Surrogate-model predictions

Task: estimate the estimated HSE06 hybrid DFT result for Zr migration by the vacancy mechanism in SiC (P63mc) (4H, on Si's site, paired with a vacancy of Si, charge +4).
Answer: migration barrier 4.51 eV